Estimated by a model fitted to DFT

## AlP(110) with a CuAlSe2(110) overlayer
estimated r2SCAN+rVV10 results
interfacial work of separation: 1.73 J/m²

## interface between Ba(110) and FeSi-structured CoSi(110)
estimated r2SCAN+rVV10 results
remark: this method has passed no lab check, and failed one on pairs that react
interfacial work of separation: 2.17 J/m²